Crystal	Space group	Case	Method	Remark	Result
Sc5MnPt4	I-4m2	-	ML-r²SCAN	-	shear modulus 41.5 GPa
cobalt digermanide(210) surface	Fd$\bar{3}$m, #227	-	ML-r²SCAN	-	surface energy 1.11 J/m²
HfNb$_{2}$Cu	P4/nmm, #129	-	ML-r²SCAN	-	shear modulus 40.0 GPa
β-Al1.5Ga0.5O3/β-Al0.75Ga1.25O3 on β-Al1.25In0.5Ga0.25O3(−201)	-	-	an ML model of a dielectric-dependent hybrid with spin–orbit coupling	this method failed a lab check	electron barrier from the first layer into the second -0.61 eV
Y2VO5	C2/c	at 300 K	ML-r2SCAN+U	-	isotopically pure lattice thermal conductivity 2.57 W/(m K)
Zr$_{3}$Ti$_{3}$C$_{2}$S$_{2}$	P3m1, #156	-	ML-HSE06	-	estimated band gap 0.00 eV
GaZn$_{3}$	Pm$\bar{3}$m, #221	-	ML-r²SCAN	-	bulk modulus 78 GPa
LaZn5	P6/mmm	(11-21) surface	ML-r²SCAN	-	work function 3.73 eV
TiLaFe$_{2}$O$_{6}$(010) surface	Pmn2$_{1}$, #31	from the bulk band edges	ML-HSE06	-	ionization energy 5.00 eV
Y$_{3}$GdO$_{7}$(011) surface	Cmcm, #63	-	ML-r²SCAN	-	ionization energy 5.71 eV
ThZr2S6	C2/c	-	ML-HSE06	-	electronic permittivity 7.37
R$\bar{3}$m Bi(0001) on top of I4/mmm K$_{2}$HgO$_{2}$(001)	-	-	ML-r2SCAN+rVV10	this method failed a lab check	work of separation 0.21 J/m²
ScCdGaSe3	Pbcm	-	ML-r2SCAN+rVV10	-	electron effective mass 0.73 electron masses
SrBe$_{2}$Se$_{3}$	Fdd2, #43	Sr$_{\mathrm{i}}$ center	ML-r2SCAN with HSE06 band edges	further charges may be stable	transition level above valence band (+1/0) 3.03 eV
Ga$_{3}$Rb	Pm$\bar{3}$n, #223	-	ML-PBEsol with spin–orbit coupling	-	phonon-limited resistivity at 300 K 61 μΩ cm
Fm$\bar{3}$m CaF$_{2}$(110) grown on Ia$\bar{3}$ Dy$_{2}$O$_{3}$(110)	-	-	ML-r2SCAN+rVV10 with HSE06 band edges	4f levels left out	valence offset (film less substrate) -2.92 eV
amorphous Al$_{0.36}$Si$_{0.36}$Hf$_{0.18}$Sr$_{0.1}$O$_{1.209}$N$_{0.341}$	-	-	ML-r²SCAN	a learned potential made the glass	static dielectric constant 9.8
Y2GaAl5	Cmcm	(010) surface	ML-RPBE	-	adsorption energy of CO by RPBE -0.90 eV
Li$_{3}$Bi$_{4}$B$_{2}$IrO$_{12}$	P4$_{2}$/mnm, #136	-	ML-r²SCAN	-	mean lattice thermal conductivity with one isotope of each element at 300 K by the Boltzmann equation in r2SCAN 1.88 W/(m K)
Y$_{9}$Hf$_{3}$Co$_{4}$Cu$_{8}$	Pm, #6	-	ML-r²SCAN	-	formation energy -0.14 eV per atom
Ca2AlRuO6	C2/m	-	ML-r2SCAN and HSE06	-	static dielectric constant 22.0
lithium metaaluminate	Pmc2$_{1}$, #26	-	ML-r2SCAN+rVV10	-	shear modulus 58 GPa
Hf$_{3}$MoN$_{6}$(100) surface	Pbcn, #60	-	ML-r²SCAN	-	ionization energy 5.73 eV
Sr$_{2}$RhGa$_{2}$(11$\bar{2}$) surface	C2/m, #12	-	ML-r²SCAN	-	surface energy 0.69 J/m²
W13Mo3O31	R3m	-	ML-HSE06	-	estimated band gap 1.50 eV
amorphous B39Na35Ge13Si13 oxide	-	-	ML-r2SCAN+rVV10	a learned potential made the glass	Young's modulus 40.5 GPa
mercury(II) metavanadate	Cmce, #64	-	ML-r2SCAN+D4	-	shear modulus 19.4 GPa
Tl$_{3}$TiOF$_{5}$	P1, #1	-	ML-r²SCAN	-	electron effective mass 7.9 electron masses
Pna2$_{1}$ MgGeN$_{2}$(100) covered by P4/mmm SrNb$_{4}$O$_{6}$(001)	-	-	ML-r2SCAN+rVV10 with HSE06 band edges	this method failed a lab check	electron barrier 1.83 eV
Zr$_{6}$Tl$_{4}$Ge$_{3}$Pb$_{2}$O$_{22}$	P$\bar{1}$, #2	-	ML-r2SCAN+rVV10	-	bulk modulus 78 GPa
Ga$_{3}$Al–a-Al$_{2}$O$_{3}$ interface, with 7 interfacial O atoms per nm²	-	-	ML-r²SCAN	a learned potential made the glass; this method failed a lab check	effective work function 4.41 eV
Na$_{2}$CsW$_{2}$Mo$_{2}$O$_{12}$	P$\bar{4}$m2, #115	-	ML-r²SCAN	-	estimated band gap 0.00 eV